Machine-learning estimates for possibly hypothetical materials.

Compound	Symmetry	Method	Onset of direct absorption at 10 per μm [eV]
KTaV5SbO18	P1, triclinic	ML-r2SCAN shifted to the HSE06 gap	4.31